Machine-learning estimates, not calculations

When S_i [+2] in tetragonal ZrO2 is calculated with surrogate r2SCAN, the rate-limiting migration barrier is 1.5 eV.
When the 0 state of Zn on the Si site paired with a Si vacancy in SiC (4H) is calculated with ML-estimated r2SCAN, the hopping barrier for long-range diffusion is 4.79 eV.
We ran ML-r2SCAN on the interstitial Pt atom, q = 0 in GeO2 (P42/mnm) (rutile) and found that its migration barrier is 0.8 eV.
We ran ML-predicted r2SCAN on Cr migration by the interstitial mechanism in LaAlO3 (R-3c) (rhombohedral, charge 0) and found that its migration barrier is 1.26 eV.
When diffusing Cu interstitials carrying total charge 0 in α-Al2O3 is calculated with ML-estimated r2SCAN, the migration energy is 1.45 eV.